Estimated by a model fitted to DFT

Calculations on a Cd-for-Ga substitution next to F at an interstitial site in zinc-blende gallium phosphide with ML-estimated HSE06 hybrid DFT yield a binding energy of the complex for Cd(Ga)^{-} + F(i)^{-} → (Cd(Ga)–F(i))^{2-} (> 0 is attractive) of -0.26 eV.